Ga1 S4 Sr1 Y1 (P2<sub>1</sub>/m, no. 11) / ML-GW (G0W0@r2SCAN) / estimated band gap: 3.27 eV